Properties predicted by machine learning for known or invented materials:

ZrF7 (Fm-3m, no. 225); ML-DFT (r2SCAN); interband ε2 at 0.75 eV 0.95
Y9Mg5Pt4 (P4/mmm); ML-DFT (r2SCAN); interband ε2 at 0.75 eV 48.4
La6MgGa (P4/mmm, no. 123); ML-DFT (r2SCAN); interband ε2 at 0.75 eV 57
Ba7In6IrAu18 (P2, no. 3); ML-DFT (r2SCAN); interband ε2 at 0.75 eV 49.8
BaSr7CaY7 (P2/m, no. 10); ML-DFT (r2SCAN); interband ε2 at 0.75 eV 37.3
MnCo3Al2 (P4/mmm, no. 123); ML-DFT (r2SCAN); interband ε2 at 0.75 eV 32.7
Zr2Ni2Sn (P4/mbm, no. 127); ML-DFT (r2SCAN); interband ε2 at 0.75 eV 37.2
Pd2Cu (Immm, no. 71); ML-DFT (r2SCAN); interband ε2 at 0.75 eV 50.1
Nb14LaMo (Cmmm, no. 65); ML-DFT (r2SCAN); interband ε2 at 0.75 eV 62
La2CrGe2 (P4/mbm, no. 127); ML-DFT (r2SCAN); interband ε2 at 0.75 eV 22.0
Cu3AuGe (Cmcm); ML-DFT (r2SCAN); interband ε2 at 0.75 eV 57
Cu3Sn2Pd14 (Amm2, no. 38); ML-DFT (r2SCAN); interband ε2 at 0.75 eV 64
Sr4La9BiP6O6 (Cmmm); ML-r2SCAN+rVV10; interband ε2 at 0.75 eV 7.1
SrY2Al6 (P6/mmm, no. 191); ML-DFT (r2SCAN); interband ε2 at 0.75 eV 19.5
CaMn3Nb6In5 (P4/mmm, no. 123); ML-DFT (r2SCAN); interband ε2 at 0.75 eV 41.5
Ca2InNbO4 (P2/m, no. 10); ML-DFT (r2SCAN); interband ε2 at 0.75 eV 7.3
Mn2In2PtW3C2 (I4mm); ML-DFT (r2SCAN); interband ε2 at 0.75 eV 44.0
Mg2ZrIn4Au (I4/mmm); ML-DFT (r2SCAN); interband ε2 at 0.75 eV 54
Au2PdYb (Fmmm, no. 69); ML-DFT (r2SCAN); interband ε2 at 0.75 eV 50.6
Hf29VFe22Ni7 (F-43m, no. 216); ML-DFT (r2SCAN); interband ε2 at 0.75 eV 51.1
Ca3Cu2Zn2Si4 (Immm); ML-DFT (r2SCAN); interband ε2 at 0.75 eV 24.4
Hf4MnGaN2 (P-6m2); ML-DFT (r2SCAN); interband ε2 at 0.75 eV 39.1
InPtAu (P63/mmc, no. 194); ML-DFT (r2SCAN); interband ε2 at 0.75 eV 29.5
SnMgZn2 (P63/mmc); ML-DFT (r2SCAN); interband ε2 at 0.75 eV 36.6